These calculated values have been blurred a little, so none is exact

formula	space group	system	method	remark	result
α-quartz SiO2	P3221	nearest-neighbour pair of the Ge_Si substitutional defect and the S_O substitutional defect	approximate HSE06	the host may rearrange around Ge_Si–S_O(-2)	transition level above valence band (-1/-2) 6.56 eV
HfZrO4	Pc	complex of the O vacancy and one Al atom in place of a host Zr atom at nearest-neighbour separation, an ordered alloy	approximate HSE06	-	0/-1 thermodynamic level (from VBM) 4.22 eV
4H-SiC	P63mc	Al on Si's site next to Mg on Si's site	approximate HSE06	at or just beyond a band edge in HSE06	transition level above valence band (+1/0) 0.08 eV
ferroelectric orthorhombic HfO2	-	La atom occupying a Hf site	approximate HSE06	the host may rearrange around La_Hf(+1)	transition level above valence band (+1/0) 0.57 eV
cubic Sc2O3	-	nearest-neighbor pair of an extra, interstitial hydrogen atom and substitutional zirconium on the scandium sublattice	approximate HSE06	-	ε(0/-2) above the valence band maximum 5.52 eV
β-Si3N4	P63/m	Al occupying one Si site immediately neighbouring a vacancy on the N sublattice	approximate HSE06	at or just beyond a band edge in HSE06	transition level above valence band (-2/-3) 6.15 eV
diamond	-	Al_C-B_C complex	approximate HSE06	-	+1/0 charge-state transition energy above the VBM 0.21 eV